Estimates, from a fitted model

# ML-estimated band gap [electron volts]; ML-estimated formation enthalpy [eV per atom]; ML-estimated low-frequency dielectric constant; ML-estimated θ_D [K]; ML-estimated volume per atom [Å³]
SrV2Zn3H2O10: 3.0, -2.14, 10.3, 402, 11.6
TlSnBr3: 2.7, -0.89, 31.4, 119, 33
Na2TiWO6: 3.1, -2.58, 72, 482, 11.5
Sm0.75Fe1.25O3: 1.9, -2.56, 18.8, 500, 12.2
Cu8SiSe1.8S4.2: 1.6, -0.35, 12.0, 271, 16.4
Mg2Ge3O8: 5.3, -2.38, 9.0, 597, 10.4
La3Re0.04W0.96Cl3O6: 3.5, -3.13, 19.3, 322, 16.0
Mg0.975Al0.102Si0.922O2.6766S0.2974: 6.5, -3.03, 6.5, 659, 12.8
Cs3ErP2O8 (P-3m1, No. 164): 6.9, -2.92, 9.3, 291, 17.7
TeAgIrO7: 0.67, -0.75, 18.1, 299, 12.8
InAgSnSe4: 1.2, -0.46, 11.3, 173, 27
Rb2HfCu2S4: 2.6, -1.26, 8.9, 230, 24
LiBiSe2: 0.21, -0.73, 85, 204, 24
Ba1.7Sr0.3SiO4 (Pnma, No. 62): 6.3, -3.37, 14.8, 358, 15.8
Ga0.66Sb1.34Se0.15: 0.70, -0.23, 20.1, 226, 28
Ba3MnLi3Al3F20: 7.1, -3.79, 8.3, 376, 12.6
Be0.7Ga0.3P0.3Se0.7: 2.8, -0.78, 8.8, 424, 18.1
In2Se2.4Te0.6: 1.5, -0.59, 10.8, 168, 31
Rb4V2Se7 (P-3m1, No. 164): 1.3, -1.08, 8.8, 140, 33
K0.9Na0.1Zn4As3: 1.0, -0.37, 18.1, 229, 22
Yb0.1Tb0.9H3O3: 5.2, -2.11, 13.0, 406, 8.8
Fe0.98Co0.02Ag2GeSe4 (I-42m, No. 121): 1.3, -0.28, 11.8, 191, 24
In5IO7: 2.7, -1.77, 13.0, 321, 15.1
Sr3SbO: 1.4, -1.86, 20.6, 277, 27